Rough figures, taken from calculations and perturbed at random.

Turning to the Ge-on-Ga or Ge-on-In substitutional defect at the interface of In$_{0.25}$Ga$_{0.75}$As on (001) GaAs (0.78×10¹⁴ cm⁻²), the approximate r²SCAN segregation energy from bulk GaAs amounts to -0.04 eV.
For the fluorine-fluorine pair (F$_{\mathrm{i}}$–F$_{\mathrm{O}}$) in monoclinic O$_2$Zr (P2$_1$/c) (remark: F_O–F_i can rearrange into a lower defect; the host may rearrange around F_i(0); F_i can rearrange into a lower defect), the approximate HSE06 pairing energy (energy released on pairing) for neutral pair from neutral constituents is about 4.23 eV.
The ΔSBH for electrons for In substituting for Si in plane 4 (site 1, 4 Si neighbors) at the a-Pt$_{0.50}$Si$_{0.50}$/Si interface, sample 3, according to approximate r2SCAN (VASP, relaxed, k points: 4, spin orbit: False), is -0.1 eV.
We report the approximate r2SCAN+rVV10 with HSE06 band edges conduction band offset (MoSSe relative to PtSeTe) for a MoSSe/PtSeTe heterobilayer as -0.2 eV.
According to approximate HSE06, the migration barrier for 3D diffusion for diffusion of phosphorus-site arsenic via phosphorus vacancies in GaP (q=+1) equals 2.87 eV.
Modelling Ga migration by the interstitial mechanism in YF3 (Pnma, orthorhombic, charge +3) with approximate r²SCAN, one finds that the migration barrier height along [0 1 0] is 1.89 eV.
The approximate HSE06 prediction for the E(impurity at interface) − E(impurity in bulk Si) of phosphorus substituted for germanium or silicon at the interface of Ge grown on Si(110) (1.59×10¹⁴ cm⁻²) is about 0.08 eV.
For a system consisting of Se substituting for Si in plane 2 (site 2, 4 Si neighbors) at the a-Ni$_{0.50}$Si$_{0.50}$/Si interface, sample 4, the approximate r2SCAN (VASP, unrelaxed, k points: 4) ΔSBH for electrons is -0.7 eV.
We consider a film of CrN(100) (Fm$\bar{3}$m) on InGaAs$_2$(001) (P$\bar{4}$m2) [zincblende (100)], for which the approximate r2SCAN+rVV10 with HSE06 band edges conduction band offset (CrN relative to InGaAs$_2$) is 0.57 eV.
